None of the values below was calculated or measured; each is a machine-learned estimate of what the named method would yield. Some random noise has been added.

For the relaxed interfacial work of separation of the Ta(110)/ZrO2-ended cubic perovskite-type BaZrO3(001) boundary decorated with B at a coverage of 0.89 ML (remark: this method failed a lab check: a work of adhesion's change between two substrates), ML-predicted r2SCAN+rVV10 yields 1.58 J/m².
ML-predicted DFT (r2SCAN) | Bi(0001) on molybdenum disilicide-type MoSi2(110) with 1.1e15 atoms/cm² of Mg where the two meet (remark: not checked against measurements) | relaxed separation work | 0.72 J/m²
For the work of separation after relaxation for CuZn(110)/C40-type TaSi2(11-21) with an amount of N equivalent to 3/4 ML between film and substrate (remark: not checked against measurements), the ML-predicted DFT (r2SCAN) value is 1.0 J/m².
The ML-predicted r2SCAN+rVV10 number for the relaxed separation energy per unit area of the In(101)/rock salt-type VC(001) junction incorporating 7.0 atoms of Mg per square nanometre (remark: this method has passed no lab check, and failed one on pairs that react) is 1.8 J/m².
Modelling Tl(0001) on rock salt-type ZrC(001) with 1 ML of C between them (remark: not checked against measurements) with ML-predicted DFT (r2SCAN), one finds that the relaxed separation energy per unit area is 0.2 J/m².
For the relaxed separation work (lower of the values for leaving the impurity on the film or on the substrate) of the In(101)/Mo-ended cubic perovskite-type SrMoO3(001) interface with C at a dose of 1.1e15 cm^-2 (remark: this method has passed no lab check, and failed one on pairs that react), ML-predicted r2SCAN+rVV10 yields 0.6 J/m².
The value we adopt for the ML-predicted r2SCAN+rVV10 relaxed work of separation of Ir(111) deposited over Zr at 0.33 monolayer coverage on β-YF3-type YF3(111) (remark: this method failed a lab check: a work of adhesion's change between two substrates) is 1.4 J/m².
For the separation energy per unit area (after relaxation, impurity kept on the side that minimizes the energy) for Ag(111) on ZrO2(-111) (baddeleyite type) with Cl impurities at 4.5e14 cm⁻² trapped beneath the film (remark: not checked against measurements), the ML-predicted DFT (r2SCAN) value is 0.04 J/m².
The ML-predicted r2SCAN+rVV10 data give the interfacial work of separation for a film of Be(0001) on aluminium diboride-type YB2(10-11) with an amount of B equivalent to 1/4 ML at the interface (remark: this method has passed no lab check, and failed one on pairs that react) as 2.2 J/m².
The short answer is that the ML-predicted r2SCAN+rVV10 work of separation for the Rh(111)/β-NaFeO2-type LiGaO2(010) interface with S at 7.5 atoms per nm² (remark: this method failed a lab check: a work of adhesion's change between two substrates) is 0.74 J/m².
